Task: estimate the ML-DFT-r2SCAN result for Sr4LaGa2BiO10 in Fmmm, orthorhombic (remark: without LO-TO splitting).
Answer: highest optical phonon frequency at Γ 728 cm^-1

Task: estimate the ML-r2SCAN+U result for Ca2MgTe4O10Cl2 in Cm, monoclinic (remark: without LO-TO splitting).
Answer: highest optical phonon frequency at Γ 773 cm^-1